Neural-network predictions for materials that may not exist.

formula & symmetry & theory & vacuum work function [eV] \\
\hline
tetragonal TbMn$_2$Si$_2$(101) slab & I4/mmm, tetragonal & ML-DFT-r2SCAN & 3.31 \\
cubic TiIn$_2$Al(210) slab & F-43m, cubic & ML-DFT-r2SCAN & 4.16 \\
orthorhombic La$_3$Pt$_2$Zn$_3$(010) slab & Cmcm, orthorhombic & ML-DFT-r2SCAN & 2.71 \\
rhombohedral Sc$_4$C$_2$Bi(0001) slab & R-3m, rhombohedral & ML-DFT (LDA) & 4.53 \\
tetragonal Ca$_8$InN$_4$(001) slab & I4/m, tetragonal & ML-DFT-r2SCAN & 3.09 \\
monoclinic bismuth arsenide(11-2) slab & C2/m, monoclinic & ML-DFT (LDA) & 4.30 \\
hexagonal Pt$_2$HfGa(10-12) slab & P6$_3$/mmc, hexagonal & ML-DFT-PBEsol & 4.32 \\
hexagonal Sr$_2$Pd$_3$Cu(10-10) slab & P6$_3$/mmc, hexagonal & ML-DFT-r2SCAN & 2.59 \\